Rough figures, taken from calculations and perturbed at random

[approximate HSE] 2H-molybdenum(IV) sulfide, Ti_Mo–Se_S complex: transition level above valence band (-1/-2) = 0.42 eV
[approximate HSE] alpha-quartz silicon dioxide (P3221, No. 154), Ge_Si–C_Si complex (remark: the host may rearrange around C_Si–Ge_Si(-2)): binding energy (positive if they attract) (C_Si(0) + Ge_Si(-1) + e⁻ → C_Si–Ge_Si(-2)) = 1.82 eV
[approximate r²SCAN] cubic boron monoarsenide (F-43m, No. 216), diffusion of interstitial Mn, zinc-blende, +1 charge state, unpaired electrons: 4: migration barrier (in all three dimensions) = 1.65 eV
[approximate HSE] zinc-blende GaAs (F-43m), vacancy of As next to interstitial H (remark: v_As–H_i can rearrange into a lower defect): transition level above valence band (+2/0) = 0.74 eV